Estimates, from a fitted model

# ML-estimated compression modulus [GPa]; ML-estimated coefficient of linear thermal expansion [10⁻⁶/K]; ML-estimated enthalpy of formation [eV/atom]; ML-estimated melting temperature T_m [kelvin]
GdPt₆Ga₆ = 170 11.2 -0.76 1492
magnesium germanium phosphide = 71 4.3 -0.41 1318
Cmcm Zn2SiPd2 = 140 14.3 -0.52 1170
Sb₀.₄₁P₀.₅₉ = 38 10.5 -0.03 905
Rb2Sn2S3 = 17 24.2 -0.92 904
Tl2S3 = 24 20.7 -0.24 663
Ag2IrO3 = 130 7.3 -0.53 1244
Pb2PtNiO6 = 130 10.4 -1.02 1288
Pnma TlI3 = 11 42.1 -0.35 480
NbAu₄ = 170 13.4 -0.06 1367
Ti₀.₇V₀.₃ = 110 9.1 0.00 1564
NiK₂SO₅ = 46 23.4 -1.85 1243
CoReO3 = 200 8.1 -1.50 1648
CaYbSi₄N₇ = 180 5.0 -1.53 2396
Hf2Tb2Se2O13 = 150 6.2 -2.66 1796
Hg₂C₂N₁.₉₇Li₀.₀₃O = 16 24.1 0.09 496
ZnAg2As4C4 = 26 15.4 0.63 730
SrFe11Nb = 120 11.5 0.03 1481
Gd4Mn3Pd = 55 14.4 -0.26 1246
BaGaRhO₄ (No. 74) = 120 9.5 -2.12 1631
GaCO2 = 70 12.6 -1.47 1125
Al₆Te₉RuSe₂ = 28 11.2 -0.59 1189
Mn₀.₈₅Zn₀.₁₅GeN₂ = 160 4.5 -0.40 1658
AsOs₂ = 270 7.2 0.05 2043